Lu2Se2S in Ibam, orthorhombic, absolute temperature 300 K by ML-r2SCAN+rVV10 => kL (no isotope scattering) 2.49 W/(m K)
P4/mmm TaRu(101) on P-3m1 Pr2O2S(01-11), fit 2 by ML-r2SCAN+rVV10 (remark: this method failed a lab check) => W_sep 1.81 J/m^2
largely disordered Sr3Ru/a-HfO2 gate stack, with 4.5 O/nm² at the interface by ML-r2SCAN (remark: a learned potential made the glass; this method failed a lab check) => effective gate work function φm,eff 3.31 eV
Ba4In2Te2Se5 in P4/mbm, Sn on In's site by ML-DD-RSH-CAM (remark: further charges may be stable) => E(0/1-) - E_VBM 2.01 eV